ML estimates for real and hypothetical materials (not simulated directly):

ML-DFT (r2SCAN) run on ScNGa4 (#71) finished: ρ_0λ along the best axis = 12.8 ×10⁻¹⁶ Ω m²
ML-DFT (r2SCAN) run on KTlZrF6 (#149) finished: electronic band gap at the r2SCAN level without SOC = 5.60 eV